Values estimated by a neural network for materials that may not exist (not calculations).

[ML-DFT (r2SCAN)] SnZr3Mg2La4 (No. 65): interband imaginary permittivity ε″ at 0.75 eV = 59
[ML-DD-RSH-CAM] SnAu2BaS4 (No. 50), Ba-site vanadium (remark: further charges may be stable): donor ionization energy (+1/0) = 1.62 eV